Machine-learning estimates, not calculations

{"formula": "2H-WSe2", "sg": "P63/mmc", "case": "Cl on Se's site next to interstitial C", "xc": "ML-HSE06", "remark": "shallow levels aren't counted", "(+3/+2) level relative to the valence band maximum [eV]": 0.16}
{"formula": "4H-SiC", "sg": "P63mc", "case": "Cl on Si's site next to N on C's site", "xc": "surrogate HSE06", "remark": "shallow levels aren't counted", "(+1/0) level relative to the valence band maximum [eV]": 1.84}